compound & space group & case & functional & remark & result \\
\hline
Fm-3m Al(111) on R-3m B(10-11) & - & - & ML-r2SCAN+rVV10 & this method failed a lab check & work of separation 2.9 J m-2 \\
a-Te₃₁Ge₂₈S₂₄In₁₇ & - & - & ML-r2SCAN+rVV10 & a learned potential made the glass & mass density 5.1 g/cm³ \\
Ba₂Nb₂O₇ & No. 36 & La_Ba center, in the growth that favours it most & ML-r2SCAN with HSE06 band edges & further charges may be stable & defect formation energy with E_F halfway between the VBM and CBM -1.6 eV \\
MgAl₂SnN₄ & No. 7 & Al and Mg on each other's sites, charge: 0 & ML-DFT-r2SCAN & - & E_f (close antisite pair) 0.7 eV \\
Ca₁₉Zr₂₀Sn₂N₉ & No. 225 & neutral V_N center, N-rich & ML-DFT-r2SCAN & - & energy of formation 4.1 eV \\
NaNH₂ (sodium azanide) & No. 70 & V_H center & ML-DFT-HSE06 & further charges may be stable & (0/-) charge transition level above the VBM 2.6 eV \\
Y5SiBi2 & Pnma & - & ML-PBEsol with spin–orbit coupling & - & electrical resistivity at 300 K 164 μΩ-cm \\
NbNiRhIr & No. 47 & - & ML-DFT-r2SCAN & - & G 144 GPa \\
Td-WTe₂/1L HfS₂ & - & - & ML-r2SCAN+rVV10 with HSE06 band edges & this method failed a lab check & E_c − E_F at the interface 0.2 eV \\
CsSeCN (caesium selenocyanate) & No. 62 & Hᵢ center & ML-r2SCAN+rVV10 with HSE06 band edges & further charges may be stable & (+/0) charge transition level above the VBM 2.1 eV \\
La₂BeGa₂O₇ & No. 113 & neutral V_O center, O-rich & ML-DFT-r2SCAN & - & energy of formation 4.3 eV \\
a-Te₅₀Sb₂₅Se₁₅Si₁₀ & - & - & an ML model of a learned potential & - & mass density 5.2 g/cm³ \\
Ce4SO10 & C222 & - & ML-r2SCAN+U & - & m_h 6 m₀ \\
MnFeCl₄ & No. 3 & - & ML-r2SCAN+U+rVV10 & - & m_h 10 m₀ \\
Ag₀.₅K₀.₅NbO₃/Y₀.₅La₀.₅ScO₃ interface on a (001) PbTiO₃ substrate & - & - & an ML model of a dielectric-dependent hybrid with spin–orbit coupling & this method failed a lab check & valence band step from the second layer to the first layer 0.4 eV \\
Sc₂Mn₆Cu₃Ge & No. 58 & - & ML-DFT-r2SCAN & - & electrical resistivity at 300 K 97 μΩ-cm \\
Ac3Nb2N5S2 & I4/mmm & (105) surface & ML-DFT-r2SCAN & - & E_vac − E_VBM 4.5 eV \\
a-Se₆₃W₃₇ & - & - & ML-r2SCAN+rVV10 & a learned potential made the glass & E 48 GPa \\
amorphous C42Si14W11N33 at 2.934 g/cm³ & - & - & ML-r2SCAN+rVV10 & a learned potential made the glass & E 336 GPa \\
Sc3CoC4 on β-Ga2O3(001) & - & - & ML-r2SCAN with HSE06 band edges & this method failed a lab check & E_c − E_F at the interface -0.1 eV \\
ZnWS₄ & No. 82 & - & ML-DFT-r2SCAN & - & ε_∞ (r2SCAN) 6.0 \\
NiTiAl₂O₆(110) surface & No. 2 & - & ML-r2SCAN+U & - & surface formation energy 1.2 J m-2 \\
Ca₂CrNbO₆ & No. 87 & - & ML-r2SCAN+U+rVV10 & - & predicted band-gap energy 2.3 eV \\
CoLa on amorphous ZrO2 & - & - & ML-DFT-r2SCAN & a learned potential made the glass; this method failed a lab check & effective work function 3.6 eV \\